crystalline Ag3Ti deposited on a-ZrO2, interfacial oxygen 7 nm⁻² | ML-DFT-r2SCAN (remark: a learned potential made the glass; this method failed a lab check) | effective work function 4.39 eV
crystalline PtW deposited on a-HfO2, interfacial oxygen 2 nm⁻² | ML-DFT-r2SCAN (remark: a learned potential made the glass; this method failed a lab check) | effective work function 4.64 eV
crystalline Ni3TaC4 on amorphous Al2O3 with 7 O/nm² between them | ML-DFT-r2SCAN (remark: a learned potential made the glass; this method failed a lab check) | effective work function 4.79 eV
Tl3Zr deposited on a-HfO2 | ML-DFT-r2SCAN (remark: a learned potential made the glass; this method failed a lab check) | effective work function 3.64 eV
Sb3Hf deposited on a-SiO2 | ML-DFT-r2SCAN (remark: a learned potential made the glass; this method failed a lab check) | effective work function 4.36 eV
crystalline Mo3Al deposited on a-HfSiO4, interfacial oxygen 7 nm⁻² | ML-DFT-r2SCAN (remark: a learned potential made the glass; this method failed a lab check) | effective work function 4.60 eV
Fe3Cd deposited on a-Al2O3 | ML-DFT-r2SCAN (remark: a learned potential made the glass; this method failed a lab check) | effective work function 4.02 eV
crystalline MoCu deposited on a-Al2O3 | ML-DFT-r2SCAN (remark: a learned potential made the glass; this method failed a lab check) | effective work function 4.21 eV